{"formula": "P-6c2 BaTiSi3O9 (0001) on a R-3m Sb2Te2Se (0001) substrate", "xc": "ML-r²SCAN+rVV10", "remark": "this method failed a lab check", "ideal work of separation (W_sep) [J m-2]": 0.27}
{"formula": "RhSrI5", "sg": "P21/c", "case": "(10-2) surface", "xc": "ML-r2SCAN", "ionisation energy [eV]": 6.10}